Surrogate-model predictions

body-centered cubic W(111)/BaAgP(0001) interface by ML-r²SCAN+rVV10 (remark: this method failed a lab check: work of separation) => work of separation 0.96 J/m2
Pnma NiSi(011) on I4/mmm Sr4P2O(110) by ML-r²SCAN+rVV10 (remark: this method failed a lab check: work of separation) => work of separation 1.18 J/m2
Pm-3n Mo3Si(110) on Fm-3m Al(111) by ML-r²SCAN+rVV10 => work of separation 4.56 J/m2
Tl(0001) on rock salt-structured ZrN(001) by ML-r²SCAN+rVV10 (remark: this method has passed no lab check, and failed one on pairs that react) => work of separation 1.17 J/m2
Cmcm InPO4(011) on I41/a CaWO4(001) by ML-r²SCAN+rVV10 => work of separation 1.18 J/m2
Pd₂₀Te₇(01-12)/RbF(100) interface by ML-r²SCAN+rVV10 (remark: this method failed a lab check: work of separation) => work of separation 0.4 J/m2
NiS(11-20)/HfMo₂(100) interface by ML-r²SCAN+rVV10 => work of separation 4.21 J/m2
LiGa(111)/Nb₅Te₄(100) interface by ML-r²SCAN+rVV10 => work of separation 0.4 J/m2